Properties predicted by machine learning for known or invented materials (not simulated directly):

ML-r2SCAN with HSE06's shift predicts that non-crystalline Nb17.8Bi15.1O67.1 (remark: a learned potential made the glass; this method failed a lab check) has an estimated Tauc gap of 3.78 eV. ML-r2SCAN predicts that Re2MnTa in P21/m has a plasma frequency ω_p of 3.10 eV. ML-r2SCAN+rVV10 with HSE06 band edges gives I-42d ZnGeP2(110) on C2/c Ba2ZnO3(001) a VBM of ZnGeP2 relative to Ba2ZnO3 of 2.19 eV. ML-r2SCAN with HSE06 band edges predicts that an I-on-Se substitution in Ba2B4Se13 in P21/c (growth conditions giving the lowest defect formation energy) (remark: further charges may be stable) has a ΔH_f (E_F = E_VBM + E_g/2) of 1.57 eV. ML-r2SCAN+rVV10 with HSE06 band edges predicts that cubic Ba3SnO(110)/cubic LaN(100) (remark: this method failed a lab check) has an E_c − E_F at the interface of -0.49 eV. ML-r2SCAN with HSE06 band edges gives TiPt8 on ZnO(000-1) (remark: this method failed a lab check) an E_c − E_F at the interface of 0.30 eV. ML-r2SCAN predicts that the (11-1) surface of Zr12Hg6W6C13 in C2/m has a WF of 3.78 eV. ML-HSE06 gives CoFeCaP2 in Pbcm an estimated band-gap energy of 0.00 eV. an ML model of the study of a defect (r2SCAN+rVV10, against HSE06's band edges, with one trapped carrier's self-interaction removed) predicts that a Mg-on-Y substitution in Pt2Y2O7 in Fd-3m (remark: further charges may be stable) has a defect formation energy at mid-gap under the most favorable growth conditions of 0.37 eV. ML-r2SCAN predicts that KGa(SO4)2 in C2/m has an effective mass of electrons of 0.63 m_e. ML-HSE06 predicts that a Li-on-Cd substitution in BeCd3Te4 in I-42m (remark: further charges may be stable) has a transition level ε(−/0) measured from the VBM of 0.05 eV. ML-r2SCAN gives the (110) facet of AlFeHf in Imma a H2O adsorption energy (r2SCAN) of -0.95 eV. ML-r2SCAN+U+rVV10 gives OsPaMg2O6 in P1 (remark: without LO-TO splitting) a highest-frequency Γ mode without LO–TO splitting of 723 cm⁻¹. ML-r2SCAN+rVV10 predicts that the (210) facet of OBiCl in P4/nmm has a surface energy of 0.63 J/m^2. ML-r2SCAN predicts that C2AS in Cc has an electronic dielectric constant of 2.79. ML-HSE06 + spin-orbit coupling predicts that In0.125Ga0.875As/ZnSe0.75Te0.25 on Ge(110) (remark: this method failed a lab check) has a CBM of ZnSe0.75Te0.25 relative to In0.125Ga0.875As of 0.30 eV. ML-DD-RSH-CAM gives the O vacancy in lithium orthoantimonate in I-43m (remark: further charges may be stable) a transition level ε(0/+) measured from the VBM of 4.19 eV. ML-r2SCAN gives a ZrN contact to InGaAs2(110) an interfacial energy γ of 1.48 J/m^2. ML-r2SCAN gives Al5Fe2Ge3 in P3m1 an average linear thermal expansivity at T = 300 K of 12.9 10⁻⁶/K. ML-r2SCAN gives Au3Ba on amorphous ZrO2 with 4.5 O/nm² between them (remark: a learned potential made the glass; this method failed a lab check) an effective work function of 4.47 eV. ML-r2SCAN+U gives Sr2PbO6H6 in P21/c (remark: without LO-TO splitting) a highest-frequency Γ mode without LO–TO splitting of 3775 cm⁻¹. an ML model of the study of a defect (r2SCAN+rVV10, against HSE06's band edges) gives the O self-interstitial in titanium(IV) nitrate in P21/c (remark: further charges may be stable) a defect formation energy at mid-gap under the most favorable growth conditions of 1.85 eV. ML-r2SCAN+rVV10 gives bilayer LuB2N2H10 (remark: this method failed a lab check) an interfacial work of separation of 0.303 J/m^2. ML-HSE06 + spin-orbit coupling predicts that the InGaAs (In fraction 0.375)/AlAsSb (Sb fraction 0.3125) heterojunction on In0.5625Ga0.4375P(001) (remark: this method failed a lab check) has a VBM of In0.375Ga0.625As relative to AlAs0.6875Sb0.3125 of 0.11 eV.